Machine-learning estimates, not calculations

| crystal | method | work of separation [J/m²] |
|---|---|---|
| cubic VTc(100)/cubic TiN(100) | estimated r²SCAN+rVV10 | 5.3 |